Estimates from a network trained on simulations.

Immm CsS(011) covered by I4₁/a SrMoO₄(001); ML-r²SCAN+rVV10 with HSE06 band edges; VBM of SrMoO₄ relative to CsS: -3.77 eV
GeMgNa₂SSe₃ in Cm, monoclinic, point defect As_Se, in the growth that favours it most; ML-r²SCAN with HSE06 band edges (remark: further charges may be stable); defect formation energy E^f for a mid-gap Fermi level: 1.47 eV
CuAu(101) coating on polar orthorhombic hafnia-type ZrO₂(110); ML-r²SCAN+rVV10 with HSE06 band edges; barrier height ΦBn: 2.48 eV
amorphous Si63Y19La18 oxide; ML-hybrid DFT (HSE06) (remark: a learned potential made the glass); predicted electronic band gap taking tail states into account: 5.82 eV
double-layer Na₂Ti(OH)₆; ML-r²SCAN+rVV10 (remark: this method failed a lab check); work of adhesion: 0.490 J m⁻²
Gd₃Si₅ contact on BAs(110); ML-r²SCAN with HSE06 band edges (remark: this method failed a lab check; 4f levels left out); barrier height ΦBn: 1.52 eV
GaP₂Rh₅Sr₂ in P4/mbm, tetragonal; ML-DFT (r2SCAN); predicted energy band gap: 0.00 eV
MnPdRh3O8 in Cmcm; ML-DFT (r2SCAN); plasma frequency ωp: 1.37 eV
double-layer ThTe₂I₂; ML-r²SCAN+rVV10 (remark: this method failed a lab check); work of adhesion: 0.214 J m⁻²
BaMg₃Te₄ in P-43m, cubic, Mg vacancy hopping, ion charge: 2, path: the easiest; ML-HSE06 on a learned potential's paths; migration energy barrier: 0.64 eV
amorphous Fe59Zr18B20Ti3; ML-DFT (r2SCAN) (remark: a learned potential made the glass); ΔEf: -0.05 eV per atom
W(110) coating on Al-terminated AlB₂(0001); ML-r²SCAN+rVV10 (remark: this method failed a lab check); interfacial work of separation: 4.51 J m⁻²
Be₃S₂Se₄Zn₃ in P1, triclinic; ML-DFT (r2SCAN); electron effective mass: 0.34 mₑ
CLi₁₆N₈Zn₂ in R-3, rhombohedral; ML-hybrid DFT (HSE06); high-frequency relative permittivity: 4.22
ZrZn₂ contact on N-terminated diamond(001); ML-DFT (r2SCAN); interface energy per unit area: 1.82 J m⁻²
Mo₆Na₇O₂₄V in C2, monoclinic; ML-DFT (r2SCAN) (remark: without LO-TO splitting); highest optical phonon frequency at Γ: 986 1/cm